In place of calculations or measurements, all entries below give a machine-learned model's estimate of what the named method would yield. Some random noise has been added.

The surrogate r2SCAN+rVV10 functional places the work of separation (relaxed, with the impurity staying on whichever surface gives the lower energy) for the interface between Cu(111) and WSi$_{2}$(001) containing B at a coverage of 0.60 ML (remark: this method has passed no lab check, and failed one on pairs that react) at 2.90 J/m².
In the surrogate hybrid DFT (HSE06) description of the Ru_Si-Sc_i associate in diamond cubic Si, the binding energy of the complex (energy released on pairing) for neutral defects is 1.6 eV.
In surrogate hybrid DFT (HSE06), the capture energy (drop in energy on adding one neutral interstitial to the neutral cluster) associated with Ge (germanium) containing the Cu interstitial attached to a cluster of two C substituted next to a vacancy is 3.5 eV.
In this work, the incremental interstitial binding energy for the In4V cluster in diamond-cubic Ge (Fd-3m) after capturing an interstitial H atom (remark: all defects neutral) at the surrogate hybrid DFT (HSE06) level is about 1.53 eV.
For the segregation energy (dopant energy at the best interface site minus that inside the semiconductor) for interstitial Li at the junction of ZrNi$_{2}$Si$_{2}$ and Si(001) (remark: an idealized interface), the surrogate DFT (r2SCAN) value is -0.4 eV.
Going by surrogate hybrid DFT (HSE06), the association energy (energy released on pairing) for neutral defects for the $\mathrm{Cl_{O}}$–$\mathrm{Y_{Mg}}$ center in rock-salt MgO should be -0.1 eV.
For reference, the surrogate hybrid DFT (HSE06) association energy (neutral defects, energy released on pairing) for Mg on Zn's site next to interstitial N in zinc-blende ZnS (F-43m) is 1.2 eV.
Result for the Ru(0001)/baddeleyite-type ZrO$_{2}$($\bar{1}$11) stack with O at 0.86 monolayer coverage between the layers (remark: not checked against measurements), surrogate DFT (r2SCAN) level, work of adhesion (energy per area to part the interface into relaxed surfaces, leaving the impurity where the energy is lower): 0.24 J/m².
With surrogate DFT (r2SCAN), the dopant segregation energy (best interface site relative to the semiconductor interior, negative if the interface is preferred) for Ge on the Si sublattice in the interfacial region of CoSi$_{2}$ (fluorite type)/Si(110) (remark: an idealized interface) is -0.02 eV.
For the Ag(001)/polar orthorhombic hafnia-type ZrO$_{2}$(100) interface after the addition of an amount of F equivalent to 0.69 ML (remark: this method failed a lab check: a work of adhesion's change between two substrates), we find the surrogate r2SCAN+rVV10 film-substrate work of separation (including relaxation, with the impurity remaining on the surface where it is more stable) to be 1.72 J/m².
This section concerns the LaSn$_{3}$/SiGe(110) heterointerface hosting substitutional Sb on the Si site (remark: an idealized interface), whose dopant segregation energy (best interface site relative to the semiconductor interior, negative if the interface is preferred) in surrogate DFT (r2SCAN) is about -1.5 eV.
Here the work of separation after relaxation for a film of Pb(001) on LiNbO$_{3}$(11$\bar{2}$0) with an amount of O equivalent to 1.29 ML at the interface (remark: this method failed a lab check: a work of adhesion's change between two substrates) is given by surrogate r2SCAN+rVV10 as about 0.38 J/m².
The surrogate hybrid DFT (HSE06) number for the binding energy (positive if they attract) (between neutral defects) of C on O's site next to S on O's site in tetragonal SrTiO3 (I4/mcm) is 1.4 eV.
The surrogate r2SCAN+rVV10 number for the separation energy per unit area (after relaxation, impurity kept on the side that minimizes the energy) of the interface between Au(001) and MoB$_{2}$(10$\bar{1}$4) containing 2.9 atoms of P per square nanometre (remark: this method has passed no lab check, and failed one on pairs that react) is 2.17 J/m².
For SrO(110) coated with Ir(111), with an amount of B equivalent to 0.47 ML at the boundary (remark: this method failed a lab check: a work of adhesion's change between two substrates), we find the surrogate r2SCAN+rVV10 relaxed work of separation to be 3.64 J/m².
At the surrogate DFT (r2SCAN) level, the interface segregation energy (lowest-energy interface site minus semiconductor bulk site) for the Zr$_{5}$Te$_{4}$ (relaxed from COD 8101423)/Si(110) interface with a single Be atom replacing Si (remark: an idealized interface) is about -2.2 eV.
